Within ML-r2SCAN, hexagonal Ti$_{4}$GaC$_{2}$Bi (P$\bar{6}$m2) is found to have a plasma frequency ω$_{p}$ of 4.17 eV. glassy W$_{0.92}$Lu$_{0.08}$O$_{x}$N$_{y}$ (N/(N+O) = 0.5) was studied in ML-r²SCAN+rVV10 (remark: a learned potential made the glass), where its density (d) equals 8.26 g/cm³.